Estimates, from a fitted model

# ML-estimated formation enthalpy [eV/atom]; ML-estimated volume per atom [Å³]; ML-estimated bulk modulus [GPa]
FeIr3 (I4/mmm) = -0.07 13.65 290
CaTaCo11 = -0.06 12.80 159
Ce3Ni = -0.23 27.9 27.5
Cs3Nd2Si2Br3O16 = -1.86 17.17 41.6
PtI2 = -0.16 32.3 21.7
TaTl = 0.22 20.6 117
Li8CeTe6 (R-3) = -1.22 25.3 28.2
PrGaAs2 = -0.99 22.8 79
RbBr3 = -1.08 35.4 8.1
Be13Ca = -0.07 9.91 100
Al3Ge = -0.06 17.67 74
Ni5N3 = 0.02 9.29 197
YbMn2 (P63/mmc) = -0.10 18.11 67
IrSi2 = -0.50 15.04 203
Rb2CuBr4 = -1.41 33.8 14.6
Zr2HoSn = -0.58 24.1 83
CsH2F3 = -2.17 16.40 12.8
Li12Sb4S13 = -1.07 20.1 26.9
Zr3Te4 = -1.07 26.4 64
RhYb2 = -0.57 24.2 61
Ca2GeF2O3 = -3.24 13.11 84
SrCO2 = -2.27 14.55 57
ordered Cs1.5Li1.5Sb = -0.60 35.6 14.7
Si2P2S = -0.50 19.75 51